Estimated by a model fitted to DFT

At the ML-r²SCAN+rVV10 level, Fm-3m Ni(111) on Im-3m Na(100) shows a work of separation of 1.39 J/m².

At the ML-r²SCAN+rVV10 level, a film of cubic LuMg(111) on tetragonal FePt(100) shows a work of separation of 4.17 J/m².

According to ML-r²SCAN+rVV10, a Rh(001)/FeB-type HfSi(111) stack (remark: this method has passed no lab check, and failed one on pairs that react) has a work of separation of 5.12 J/m².

According to ML-r²SCAN+rVV10, a film of tetragonal InGaAs₂(100) [zincblende (110)] on cubic Cs₂PtCl₆(110) has a work of separation of 0.24 J/m².

At the ML-r²SCAN+rVV10 level, a film of CsCl-type YAg(110) on 3C-Ag(100) shows a work of separation of 2.22 J/m².

At the ML-r²SCAN+rVV10 level, a film of tetragonal Nb₃Si₂(100) on body-centered cubic Mo(100) shows a work of separation of 5 J/m².

At the ML-r²SCAN+rVV10 level, a film of tetragonal Ti₄O₅(001) on MgCu2-type ScNi₂(100) shows a work of separation of 2.96 J/m².

According to ML-r²SCAN+rVV10, a film of face-centered cubic Rh(100) on trigonal CaZn₂As₂(101̄1) (remark: this method failed a lab check: work of separation) has a work of separation of 2.34 J/m².

According to ML-r²SCAN+rVV10, a film of full-Heusler Co₂FeSi(110) on orthorhombic Sb₂Se₃(101) (remark: this method failed a lab check: work of separation) has a work of separation of 1.77 J/m².

According to ML-r²SCAN+rVV10, a Sc(0001)/TaN-terminated TaN(112̄1) (ε-TaN type) stack (remark: this method has passed no lab check, and failed one on pairs that react) has a work of separation of 3.82 J/m².

At the ML-r²SCAN+rVV10 level, a film of rhombohedral NaLuS₂(0001) on B3 BeTe(110) shows a work of separation of 0.22 J/m².

According to ML-r²SCAN+rVV10, I4/mcm W5Si3(110) on Fddd Ag2SO4(011) (remark: this method failed a lab check: work of separation) has a work of separation of 2.01 J/m².

According to ML-r²SCAN+rVV10, a film of tetragonal Ni₃P(101) on MAX-phase Zr₂InN(0001) has a work of separation of 4.66 J/m².

At the ML-r²SCAN+rVV10 level, a film of orthorhombic Pd₃Te₂(010) on orthorhombic ZrGe₂(001) shows a work of separation of 2.37 J/m².

At the ML-r²SCAN+rVV10 level, Fm-3m VH2(111) on P63/mcm Zr5Si3(0001) shows a work of separation of 2.72 J/m².

According to ML-r²SCAN+rVV10, an Al(001)/N-terminated ε-Fe2N-type Ta₂N(112̄1) stack (remark: this method has passed no lab check, and failed one on pairs that react) has a work of separation of 2.04 J/m².

At the ML-r²SCAN+rVV10 level, I4/mcm Pt3Ge(101) on P4/mmm FeNi(101) shows a work of separation of 3.8 J/m².

According to ML-r²SCAN+rVV10, a TiAl(101)/rutile-type RuO₂(110) stack (remark: this method has passed no lab check, and failed one on pairs that react) has a work of separation of 4.63 J/m².

According to ML-r²SCAN+rVV10, a film of cubic LaRu₂(110) on monoclinic Ga₂Se₃(010) (remark: this method failed a lab check: work of separation) has a work of separation of 2.25 J/m².

According to ML-r²SCAN+rVV10, a film of 3C-Ag(100) on orthorhombic BaPdS₂(110) (remark: this method failed a lab check: work of separation) has a work of separation of 0.78 J/m².

At the ML-r²SCAN+rVV10 level, a film of cubic HoTl(100) on tetragonal CaMoO₄(101) (remark: this method failed a lab check: work of separation) shows a work of separation of 2.12 J/m².

At the ML-r²SCAN+rVV10 level, a film of monoclinic LuTaO₄(010) on chalcopyrite CaGeN₂(110) shows a work of separation of 1.49 J/m².

At the ML-r²SCAN+rVV10 level, a film of tetragonal ZrH₂(101) on cubic ThO₂(111) (remark: this method failed a lab check: work of separation) shows a work of separation of 0.87 J/m².

At the ML-r²SCAN+rVV10 level, P63/mmc AlTi4N3(0001) on Pca21 ZrO2(210) (remark: this method failed a lab check: work of separation) shows a work of separation of 2.43 J/m².